Every entry in this file is a machine-learned estimate of what the listed functional would return, not a calculated or measured result. Some random noise has been added.

The ML-predicted r2SCAN value of the interface segregation energy for substitutional As located at the Si(001)/Pd boundary (remark: an idealized interface) is -0.7 eV.
Using ML-predicted r2SCAN, we find that the dopant segregation energy (positive if the dopant prefers the semiconductor interior to every interface site) for substitutional Se sitting between the EuSi2 film and the Si(001) surface (remark: an idealized interface) is -4.2 eV.
The best-site segregation energy that ML-predicted r2SCAN assigns to an interstitial Au atom at the interface that Si(110) forms with HfMo2 (remark: an idealized interface) is about -3.4 eV.
In ML-predicted r2SCAN, the segregation energy (negative when the best interface site is more stable than a site inside the semiconductor) associated with Sb on a host lattice site at the interface that SiGe(110) forms with Pd2Si (remark: an idealized interface) is about -0.95 eV.
Property: dopant segregation energy (positive if the dopant prefers the semiconductor interior to every interface site); system: interstitial H at the boundary between Ge(110) and a film of Ni2Ge (Co2Si type) (remark: an idealized interface); ML-predicted r2SCAN value: -1.0 eV.
In the case of the In-on-Ge substitution at the interface that Ge(111) forms with TaGe2 (remark: an idealized interface), the segregation energy (negative when the best interface site is more stable than a site inside the semiconductor) from ML-predicted r2SCAN is -1.12 eV.
Within ML-predicted r2SCAN, the segregation energy (dopant energy at the best interface site minus that inside the semiconductor) for Hf at an interstitial site at the interface of NiP on Si(110) (remark: an idealized interface) comes to -3.5 eV.
ML-predicted r2SCAN | a single Be atom replacing Si in the interfacial region of Yb/Si(001) (remark: an idealized interface) | dopant segregation energy | about -1.6 eV
Estimated segregation energy (best interface site versus semiconductor bulk, negative values favour pile-up) for Bi at a site normally held by Si at the CuAl/Si(001) interface (remark: an idealized interface) (ML-predicted r2SCAN): -1.1 eV.
Q: What is the ML-predicted r2SCAN best-site segregation energy for a substitutional Te atom at the junction of HfMo2 and Si(001) (remark: an idealized interface)? A: about -3.0 eV.
In the case of one Au atom in an interstitial position at the boundary between Si(001) and a film of Eu (remark: an idealized interface), the segregation energy (dopant energy at the best interface site minus that inside the semiconductor) from ML-predicted r2SCAN is about -6.7 eV.
For the Nb interstitial at the plane of contact between Cu (fcc) and Si(001) (remark: an idealized interface), we find the ML-predicted r2SCAN dopant segregation energy (positive if the dopant prefers the semiconductor interior to every interface site) to be -1.5 eV.
The ML-predicted r2SCAN solute segregation energy (energy with the dopant at its preferred interface site less that with it in the semiconductor) for a single F interstitial at the interface that SiGe(001) forms with amorphous SrO (remark: an idealized interface; a learned potential made the glass) is -1.5 eV.
ML-predicted r2SCAN predicts the dopant segregation energy (best interface site relative to the semiconductor interior, negative if the interface is preferred) for one Co atom in an interstitial position at the plane of contact between WSi2 (MoSi2 type) and Si(001) (remark: an idealized interface) to be -1.7 eV.
As for an extra B atom between lattice sites at the interface between WGe2 and Si(110) (remark: an idealized interface), the segregation energy (minimum dopant energy over interface sites minus its energy within the semiconductor) with ML-predicted r2SCAN comes out at -3.4 eV.
The ML-predicted r2SCAN prediction for the energy of segregation (dopant at the optimal interface site minus dopant in the semiconductor) of an extra Ti atom between lattice sites at the interface between Pt and Ge(110) (remark: an idealized interface) is about -3.6 eV.
